Properties predicted by machine learning for possibly hypothetical materials (not first-principles results)

Calculations on an AlSb/InAlAs (56.25% In) heterostructure (substrate: GaSb(001)) with ML-HSE06 + spin-orbit coupling (remark: this method failed a lab check) yield an electron barrier from AlSb into In$_{0.5625}$Al$_{0.4375}$As of -0.88 eV.